# ML estimates (not calculations)

Q: What does ML-r2SCAN give for monoclinic FrGa(PS₄)F (C2/c)?
A: The G is 7 GPa.

Task: estimate the ML-HSE06 result for the (0001) face of rhombohedral Ba₂AgAs (R3̄m) (from the bulk band edges).
Answer: ionization potential (IP) 3.4 eV

Q: What does ML-r2SCAN+rVV10 give for cubic Ta₆ReAu (Pm3̄)?
A: The E_form is -0.2 eV/atom.

Q: What does ML-r2SCAN give for the amorphous SiO₂/HfO₂ interface with 10.9×10¹⁴ cations per cm² (50% Ta, 50% Y) added as an oxide layer (remark: a learned potential made the glass; this method failed a lab check; the HfO2 is largely crystalline)?
A: The Vt shift is -0.19 V.

Q: What does ML-r2SCANh give for rhombohedral SrCN₂ (R3̄m)?
A: The electronic contribution to the dielectric constant is 2.9.

Q: What does ML-r2SCAN with HSE06 band edges give for a nitrogen-for-oxygen substitution in orthorhombic K₂TeO₂(P₂O₇) (Pmmn) (remark: further charges may be stable)?
A: The (+/0) defect level above the top of the valence band is 0.5 eV.

Q: What does ML-r2SCAN give for CuZn on Ge (111)?
A: The interfacial energy is 0.8 J/m².

Q: What does ML-r2SCAN+rVV10 give for LaMgTeAuSe2 (Cmmm) (remark: without LO-TO splitting)?
A: The top zone-centre optical mode is 240 cm-1.

Q: What does ML-revTPSS give for tetragonal Fe₅Ba₂ (P4)?
A: The E_form is 0.3 eV/atom.

Q: What does ML-r2SCAN give for the (131) face of orthorhombic Fe₂Sb (Amm2)?
A: The surface energy γ is 0.8 J/m².

Task: estimate the ML-r2SCAN+rVV10 with HSE06 band edges result for C2/c Ta₂O₅ (110) with a Fm3̄m NaF (100) overlayer, lattice match 2.
Answer: valence band offset ΔEv (positive if lower in Ta₂O₅) -2.6 eV

Task: estimate the ML-r2SCAN result for trigonal RbNa₂Sc(PO₄)₂ (P3̄m1).
Answer: G 42 GPa